Predictions of a model fitted to DFT (not first-principles results)

ML-r2SCAN and r2SCAN+rVV10 predicts that In(HCO2)3 in P2/m has a max. polar LO freq. of 3229 cm^-1. ML-r²SCAN gives Hf3In2Ga in I4mm a maximum plasma energy ħω_p of 4.51 eV. ML-r²SCAN gives CaLaNi4 in F-43m a real relative permittivity (n² − k²) at 633 nm of -3.4. ML-r2SCAN+U gives Ba3Ca2Cr2Fe12O21 in Cmc21 a saturation magnetic polarisation J_s of 0.004 T. ML-r²SCAN gives SrAg4Mg6 in P-6m2 a quasi-static Q_LSPR (−ε_1/ε_2) at 633 nm of 2.53. ML-r2SCAN shifted to the HSE06 gap gives SrHfN3 in P1 an optical anisotropy Δn (589 nm) of 0.75. ML-r2SCAN shifted to the HSE06 gap gives InPtAcS2 in Cmc21 a photovoltaic efficiency limit of a 0.5 μm film from direct optical transitions of 25.3 %. ML-r²SCAN predicts that CaFe2Sn2 in C2/m has a wavelength at the reflectance minimum of 512 nm. ML-r²SCAN predicts that KMnIrO6 in C2 has a splitting between the top valence band and the next same-spin band of 0.091 eV. ML-r2SCAN+rVV10 gives amorphous Ta2O5–TeO2 (61.3 mol% Ta2O5, 38.7 mol% TeO2) (remark: a learned potential made the glass) a mean bond distance of 1.957 Å. ML-r²SCAN predicts that a (1 1 0) slab of GaSi2Ag3HgSe8 in C2 has an estimated E_g(surface) of 0.89 eV. ML-r2SCAN+rVV10 gives Ca2MgAsP in Cmc2_1 a minimum lattice thermal conductivity κ_min of 0.85 W m-1 K-1.